Surrogate-model predictions

Task: estimate the ML-predicted r2SCAN+rVV10 result for tetragonal BiOF (001)/hexagonal SrCuAs (10-10).
Answer: work of separation 0.6 J/m²

Task: estimate the ML-predicted r2SCAN+rVV10 result for cubic ZrIr$_3$ (100)/rhombohedral KYS$_2$ (10-14) (remark: this method failed a lab check: work of separation).
Answer: work of separation 1.7 J/m²

Task: estimate the ML-predicted r2SCAN+rVV10 result for tetragonal Zr$_3$Te (110)/orthorhombic LaGaO$_3$ (001) (remark: this method failed a lab check: work of separation).
Answer: work of separation 3.1 J/m²

Task: estimate the ML-predicted r2SCAN+rVV10 result for Pnnm CrB4(100) on R-3m HgIn(11-20).
Answer: work of separation 2.4 J/m²

Q: What does ML-predicted r2SCAN+rVV10 give for hexagonal Ho (0001)/orthorhombic FeAl$_6$ (001)?
A: The work of separation is 3.1 J/m².

Q: What does ML-predicted r2SCAN+rVV10 give for monoclinic Pt$_3$Si (110)/Ruddlesden-Popper Ca$_3$Ti$_2$O$_7$ (110) (remark: this method failed a lab check: work of separation)?
A: The work of separation is 1.3 J/m².

Task: estimate the ML-predicted r2SCAN+rVV10 result for kagome CoSn (0001)/tetragonal BaO$_2$ (001) (remark: this method failed a lab check: work of separation).
Answer: work of separation 0.6 J/m²

Task: estimate the ML-predicted r2SCAN+rVV10 result for monoclinic LuTaO$_4$ (010)/orthorhombic BaI$_2$ (101).
Answer: work of separation 0.4 J/m²

Task: estimate the ML-predicted r2SCAN+rVV10 result for MoB$_2$ (10−14) (rhombohedral MoB$_2$ structure) with an Al (001) overlayer (remark: this method has passed no lab check, and failed one on pairs that react).
Answer: work of separation 2.9 J/m²

Q: What does ML-predicted r2SCAN+rVV10 give for Fd-3m ScNi2(110) on Fm-3m CoSi2(111)?
A: The work of separation is 4.3 J/m².

Q: What does ML-predicted r2SCAN+rVV10 give for fluorite-type NiSi$_2$ (111)/hexagonal LaGa$_2$ (0001)?
A: The work of separation is 2.6 J/m².

Task: estimate the ML-predicted r2SCAN+rVV10 result for cubic ZnSe$_2$ (100)/cubic NaF (100).
Answer: work of separation 0.3 J/m²

Task: estimate the ML-predicted r2SCAN+rVV10 result for pyrite-type PdAs$_2$ (100)/monoclinic Ga$_2$O$_3$ (100) (remark: this method failed a lab check: work of separation).
Answer: work of separation 0.4 J/m²

Task: estimate the ML-predicted r2SCAN+rVV10 result for α-W (111)/hexagonal NbN (10-10).
Answer: work of separation 3.2 J/m²

Q: What does ML-predicted r2SCAN+rVV10 give for tetragonal LaOCl (001)/cubic CdS (110)?
A: The work of separation is 0.4 J/m².

Task: estimate the ML-predicted r2SCAN+rVV10 result for MAX-phase Ti$_2$GaN (0001)/trigonal CaMg$_2$Sb$_2$ (0001) (remark: this method failed a lab check: work of separation).
Answer: work of separation 2.1 J/m²

Q: What does ML-predicted r2SCAN+rVV10 give for Fm-3m CoSi2(110) on P63/mmc Ho(10-11)?
A: The work of separation is 3.7 J/m².

Task: estimate the ML-predicted r2SCAN+rVV10 result for Fm-3m Ir(111) on P63mc Ru7B3(0001).
Answer: work of separation 5.2 J/m²

Task: estimate the ML-predicted r2SCAN+rVV10 result for tetragonal Ti$_4$O$_5$ (001)/bcc Nb (100).
Answer: work of separation 3 J/m²

Q: What does ML-predicted r2SCAN+rVV10 give for rutile IrO$_2$ (100)/cubic HfN (100)?
A: The work of separation is 4.3 J/m².

Q: What does ML-predicted r2SCAN+rVV10 give for AlB2-type YSi$_2$ (11-20)/M'-GdTaO$_4$ (010) (remark: this method failed a lab check: work of separation)?
A: The work of separation is 0.9 J/m².

Task: estimate the ML-predicted r2SCAN+rVV10 result for Na(110) on LaScO3(100) (orthorhombic perovskite structure) (remark: this method failed a lab check: a work of adhesion's change between two substrates).
Answer: work of separation 0.7 J/m²

Task: estimate the ML-predicted r2SCAN+rVV10 result for cubic BaMoO$_3$ (111)/cubic SrTl (110).
Answer: work of separation 1.5 J/m²

Q: What does ML-predicted r2SCAN+rVV10 give for Pm-3n Nb3Au(111) on P-3m1 Ti2O(0001)?
A: The work of separation is 4.2 J/m².